Estimates, from a fitted model

For each compound: ML-estimated band gap E_g [eV]; ML-estimated bulk modulus K [GPa]; ML-estimated formation enthalpy [eV per atom]
CsSiTe4Y = 1.59 17.3 -1.01
EuSe0.94S0.06 = 2.10 52 -2.33
Cr0.9Fe0.1O2 = 0.74 206 -2.03
GaGeNaO4 = 5.13 57 -2.14
GeS6Se2 = 2.36 11.6 -0.13
MgS4Y2 = 3.31 70 -2.18
NaRbSe = 2.70 21.5 -1.29
N7Si4YbZn = 3.41 192 -1.35
Cs0.43Rb0.57PbI3 = 1.96 11.9 -1.05
Ca0.77Eu0.23ZrO3 = 3.48 154 -3.70
ZnS0.8Te0.2 = 2.88 74 -0.94
GeNdRbSe4 = 2.29 22.2 -1.33
CdGeMg2S4Se = 3.00 48.3 -1.06
B4Cr6S16Sr = 1.33 59 -0.88
MnZr0.75P0.25Se3 = 1.37 40.6 -1.06
Ag2CuTaTe3.6B0.4 = 1.46 27.5 -0.23